Formula, Symmetry, Case, Functional, Remark, Result
LaMg2Zr, P1, -, ML-r²SCAN, -, intrinsic resistivity at 300 K 122 uOhm cm
CrLa₂S, #225, "neutral chromium vacancy, Cr-rich", ML-r²SCAN, -, defect formation energy 0.1 eV
CuCr₄GeTe₈, #216, "copper hopping between interstitial positions, path: the easiest", ML-r2SCAN on a learned potential's paths, -, diffusion barrier 0.3 eV
TaCoNiGa, #216, -, ML-r²SCAN, -, B0 210 GPa
"Pnma YScO3(001) on C2/c ZnSiO3(100), fit 2", -, -, ML-r2SCAN+rVV10 with HSE06 band edges, -, valence band offset of YScO₃ with respect to ZnSiO₃ 1.4 eV
CuFeO₂, #166, "Cu–Fe exchange defect, charge: 0", ML-r²SCAN, -, energy cost of swapping two nearby atoms 1.8 eV
Ag₂LuAlO₄ (110), #74, -, ML-r²SCAN, -, VBM depth below vacuum 5.1 eV
Ag₄SiZn, #38, -, ML-r²SCAN, -, shear elastic modulus 26 GPa
Mg₅Zn₄In, #194, -, ML-r²SCAN, -, ħω_p 6.2 eV
BaNb₂O₆, #123, -, ML-r²SCAN, -, formation energy from the elements -3.1 eV/atom
Ni₂WO₅, #62, -, ML-r²SCAN, -, electron effective mass m* 4 m_0
PtIn₄As₁₂, #204, -, ML-r²SCAN, -, ħω_p 2.4 eV
PdTe₂/1L-MoSSe (Se side down) contact, -, -, ML-r2SCAN+rVV10, -, unrelaxed work of adhesion 0.3 J/m^2
VNiSbMoO₈, #2, -, ML-r2SCAN+U, -, hole effective mass mh* 7 m_0
a-Ta₀.₄₈Si₀.₃₆Sr₀.₁₆O₂.₀₈, -, -, ML-r2SCAN+rVV10, a learned potential made the glass, Young's modulus E 72 GPa
ZrN(100)/1L-PdSe₂ contact, -, -, ML-r2SCAN+rVV10 with HSE06 band edges, this method failed a lab check, electron barrier height 0.9 eV
CsBaB₅O₉, #4, -, ML-r²SCAN, without LO-TO splitting, top zone-centre optical mode 1537 cm-1
"AlAu deposited on HfO₂, with 7 interfacial O atoms per nm²", -, -, ML-r²SCAN, a learned potential made the glass, unrelaxed W_sep 3.9 J/m^2
a-Al₀.₅B₀.₂₂Si₀.₁₈Na₀.₁O₁.₄₉, -, -, ML-r2SCAN+rVV10, a learned potential made the glass, formation energy per atom -2.9 eV/atom
Sc₃Ge₂, #122, -, ML-r²SCAN, -, formation energy from the elements -0.8 eV/atom
Mn₄BiPS₂, #26, -, ML-r²SCAN, -, intrinsic resistivity at 300 K 102 uOhm cm
Re(0001) on NaF(001) (rock salt structure), -, -, ML-r2SCAN+rVV10 with HSE06 band edges, -, electron barrier height 4.2 eV
Rb₂Sr(SeO₃)₂, #166, strontium self-interstitial, ML-DD-RSH-CAM, further charges may be stable, donor level (+1/0) above Ev 5.1 eV
Im-3m V(100) grown on Cm AlGa₃N₄(010) [wurtzite (11-20)], -, -, ML-r2SCAN+rVV10, this method failed a lab check, work of separation (WoS) 3.6 J/m^2